Machine-learning estimates, not calculations

Task: estimate the ML-r²SCAN+rVV10 result for orthorhombic AlInN2(010) [wurtzite (10-10)] on tetragonal BaMoO4(101).
Answer: work per unit area to separate the interface into two free surfaces 0.73 J/m^2

Q: What does ML-r²SCAN+rVV10 give for Fd-3m LaMg2(111) on P-3m1 Hf2N2S(0001) (remark: this method failed a lab check: work of separation)?
A: The work per unit area to separate the interface into two free surfaces is 1.99 J/m^2.

Task: estimate the ML-r²SCAN+rVV10 result for the CaTiO3(100)/Ag(001) interface (remark: this method failed a lab check: a work of adhesion's change between two substrates).
Answer: reversible work per unit area to separate the interface into two free surfaces 0.72 J/m^2

Task: estimate the ML-r²SCAN+rVV10 result for C2/m Ti8Se3(001) on F-43m BeTe(110) (remark: this method failed a lab check: work of separation).
Answer: work per unit area to separate the interface into two free surfaces 1.27 J/m^2

Q: What does ML-r²SCAN+rVV10 give for P4/mmm TiAl(110) on Fm-3m Mg2Sn(110) (remark: this method failed a lab check: work of separation)?
A: The work per unit area to separate the interface into two free surfaces is 1.62 J/m^2.

Task: estimate the ML-r²SCAN+rVV10 result for the CaSnO3(001)/Co(0001) interface (remark: this method failed a lab check: a work of adhesion's change between two substrates).
Answer: reversible work per unit area to separate the interface into two free surfaces 2.11 J/m^2

Task: estimate the ML-r²SCAN+rVV10 result for orthorhombic Ag2BaSnS4(001) on cubic CdTe(110).
Answer: work per unit area to separate the interface into two free surfaces 0.34 J/m^2

Q: What does ML-r²SCAN+rVV10 give for CsCl-type HoHg(110) on hexagonal TaB2(10-12)?
A: The work per unit area to separate the interface into two free surfaces is 3.13 J/m^2.

Q: What does ML-r²SCAN+rVV10 give for tetragonal PtS(001) on orthorhombic CaSO4(010)?
A: The work per unit area to separate the interface into two free surfaces is 0.39 J/m^2.

Task: estimate the ML-r²SCAN+rVV10 result for A15 Nb3Te(111) on TiSi2(001) [Fddd].
Answer: work per unit area to separate the interface into two free surfaces 3.62 J/m^2

Q: What does ML-r²SCAN+rVV10 give for orthorhombic Ag3Sn(021) on cubic RuAl(110)?
A: The work per unit area to separate the interface into two free surfaces is 2.69 J/m^2.

Q: What does ML-r²SCAN+rVV10 give for cubic MgAg(100) on orthorhombic W2C(010)?
A: The work per unit area to separate the interface into two free surfaces is 3.05 J/m^2.

Task: estimate the ML-r²SCAN+rVV10 result for fcc Pb(100) on bcc K(100).
Answer: work per unit area to separate the interface into two free surfaces 0.69 J/m^2

Q: What does ML-r²SCAN+rVV10 give for rhombohedral Ti5Al2C3(0001) on CsCl-type PrCd(111)?
A: The work per unit area to separate the interface into two free surfaces is 2.69 J/m^2.

Task: estimate the ML-r²SCAN+rVV10 result for hexagonal AcCl3(10-10) on trigonal Mg4Ta2O9(0001).
Answer: work per unit area to separate the interface into two free surfaces 0.29 J/m^2

Task: estimate the ML-r²SCAN+rVV10 result for tetragonal MnIr(112) on orthorhombic Cu2SnTe3(121).
Answer: work per unit area to separate the interface into two free surfaces 2.19 J/m^2

Q: What does ML-r²SCAN+rVV10 give for orthorhombic PdGe(101) on tetragonal Mo2B(101)?
A: The work per unit area to separate the interface into two free surfaces is 3.59 J/m^2.

Q: What does ML-r²SCAN+rVV10 give for cubic Si(111) on hexagonal GaN(0001)A?
A: The work per unit area to separate the interface into two free surfaces is 3.53 J/m^2.

Q: What does ML-r²SCAN+rVV10 give for cubic MnSe(100) on orthorhombic CaSO4(001)?
A: The work per unit area to separate the interface into two free surfaces is 0.38 J/m^2.

Q: What does ML-r²SCAN+rVV10 give for the W2C(111)/Be(0001) interface (remark: this method has passed no lab check, and failed one on pairs that react)?
A: The reversible work per unit area to separate the interface into two free surfaces is 3.17 J/m^2.

Task: estimate the ML-r²SCAN+rVV10 result for orthorhombic Ag2SO4(001) on α-SnWO4(010).
Answer: work per unit area to separate the interface into two free surfaces 0.63 J/m^2

Q: What does ML-r²SCAN+rVV10 give for α-V2C(010) on c-BN(111)B (remark: this method failed a lab check: work of separation)?
A: The work per unit area to separate the interface into two free surfaces is 4.48 J/m^2.

Task: estimate the ML-r²SCAN+rVV10 result for L12 NbIr3(100) on cubic NaF(100) (remark: this method failed a lab check: work of separation).
Answer: work per unit area to separate the interface into two free surfaces 0.69 J/m^2

Q: What does ML-r²SCAN+rVV10 give for monoclinic Ag2ZnSiO4(010) on orthorhombic ScAlO3(001)?
A: The work per unit area to separate the interface into two free surfaces is 1.92 J/m^2.